Wherever a method is named below, the value is a machine-learned estimate of what it would give, not a calculation or measurement. Some random noise has been added.

We consider Ba on Si's site next to Te on O's site in α-quartz SiO2 (P3221), for which the surrogate HSE06 hybrid DFT association energy (neutral defects, positive means attraction) is 5.16 eV.
Here the dopant segregation energy (best interface site relative to the semiconductor interior, negative if the interface is preferred) for a substitutional tin atom at the Sr/Si(111) interface (remark: an idealized interface) is given by surrogate r2SCAN meta-GGA as -1.0 eV.
Surrogate r2SCAN meta-GGA segregation energy (dopant energy at the best interface site minus that inside the semiconductor) for one zinc atom in place of a host Si atom at the PdSi/Si(110) interface (remark: an idealized interface): -2.0 eV.
The table lists the surrogate HSE06 hybrid DFT binding energy (positive if they attract) (between neutral defects) for a complex of a zinc interstitial defect and vanadium on the silicon site in quartz (silicon dioxide) (P3_221, no. 154) as 1.8 eV.
Applied to the Ru_i–W_Ge pair in zinc blende Si0.5Ge0.5 (an ordered alloy), surrogate HSE06 hybrid DFT gives the E_b (energy cost of separating the pair) for neutral pair from neutral constituents as 1.6 eV.
Based on surrogate r2SCAN meta-GGA, the interfacial segregation energy for gold at an interstitial site placed at the Yb-on-Ge(110) interface (remark: an idealized interface) is estimated at about -3.2 eV.
For reference, the surrogate r2SCAN meta-GGA segregation energy (final minus initial energy as the dopant leaves the semiconductor interior for the best interface site) for substitutional arsenic on the Si site at the boundary between Si(110) and a film of Cu₃Se₂ (remark: an idealized interface) is -0.4 eV.
According to surrogate r2SCAN meta-GGA, the interfacial segregation energy (energy at the preferred interface site, taking the semiconductor interior as zero) for an extra palladium atom between lattice sites sitting between the Ni₂Ga₃ film and the Si(100) surface (remark: an idealized interface) equals -2.0 eV.
For the interfacial work of separation of the K(110)/B-terminated CuAl2-structured Ta₂B(001) stack with titanium impurities at 3.0e14 cm⁻² between the layers (remark: this method has passed no lab check, and failed one on pairs that react), surrogate r2SCAN+rVV10 yields 1.1 J m⁻².
In the case of the Co_In–Ag_Ga pair in CuAu-type InGaAs2 (an ordered alloy), the association energy (isolated defects minus complex) for neutral defects from surrogate HSE06 hybrid DFT is 0.6 eV.
Surrogate HSE06 hybrid DFT predicts the binding energy (positive if they attract) (between neutral defects) for Fe on Si's site next to interstitial Ni in zinc-blende SiGe (F-43m, an ordered alloy) to be 1.4 eV.
Evaluating the relaxed film-substrate work of separation for an overlayer of Sn(100) on Ti-terminated 211 MAX-structured Ti₂GaC(0001) with an amount of chlorine equivalent to 2/3 ML at the buried interface (remark: not checked against measurements) with surrogate r2SCAN meta-GGA gives 0.2 J m⁻².
